Estimated by a model fitted to DFT

Compound  System  Functional  Remark  +1/0 thermodynamic level (from VBM) [eV]
wurtzite GaN  V_Ga defect adjacent to S occupying one N site  surrogate HSE06  shallow levels aren't counted  1.01